Surrogate-model predictions

HfN (100) deposited on TaP (001) by surrogate r²SCAN+rVV10 => work of separation 5.57 J/m²
rhombohedral InSe (0001) deposited on K3Sb (0001) by surrogate r²SCAN+rVV10 => work of separation 0.34 J/m²